Estimates only: a machine-learned model predicted what each named method would give, and no value below is a calculation or measurement. Some random noise has been added.

The value we adopt for the surrogate HSE06 neutral-pair binding energy of one Mn atom in place of a host Mo atom in the first coordination shell of an extra Ag atom on the monolayer in monolayer MoS2 is about 1.2 eV.
We consider H substituting for Se with substitutional Ga on the Mo site as its nearest neighbour in monolayer MoSe2 (remark: all defects neutral), for which the surrogate HSE06 pairwise binding energy is about 1.7 eV.
The surrogate HSE06 data give the defect-pair binding energy (all species neutral, positive for attraction) for the 1NN complex of an extra Cu atom between lattice sites with C substituting for O in Sc2O3 as 3.75 eV.
The defect binding energy (pair and separate parts all uncharged, positive means bound) that surrogate HSE06 assigns to a pair of adjacent defects in SiGe (F-43m) comprising Se at a site normally held by Ge and Ta at a site normally held by Ge is about 0.9 eV.
With the surrogate r2SCAN+rVV10 functional, the interfacial work of separation for S-ended Ti2SC(0001) (211 MAX structure) covered first with Cl impurities at 4.5e14 cm⁻² and then with W(110) (remark: this method has passed no lab check, and failed one on pairs that react) works out to 0.63 J/m2.
